crystal	symmetry	functional	electronic permittivity
wolframite-type gallium orthoniobate	-	ML-HSE06	4.65
dirubidium selenate	Fddd, #70	ML-r2SCAN	2.36